Estimates, from a fitted model

For each compound: ML-estimated volume per atom [Å³/atom]; ML-estimated thermal conductivity [W/(m K)]; ML-estimated formation enthalpy [eV/atom]
PH6OCl2.97Br0.03F6 is 13.81, 0.74, -1.53
Sr3TiFe0.99La0.01O6.76 is 13.11, 2.06, -3.01
Ba0.6Pb0.4PrFeCuO5.15 is 12.94, 2.85, -2.24
OsCeBa2O6 is 15.22, 2.44, -2.76
CsZn0.2W1.8O6 is 15.66, 1.54, -2.27
Na5Al6AgO27 is 12.95, 3.52, -1.72
FeSmS3 (Pnma) is 19.39, 1.58, -1.48
Mg4KAs3 is 25.0, 3.23, -0.77